ML-r2SCAN predicts that Sn3I4Br2 (space group Fdd2) has a bulk modulus K of 8.7 GPa. ML-r2SCAN predicts that AuSb$_2$Se (space group C2/m, No. 12) has a bulk modulus K of 64 GPa.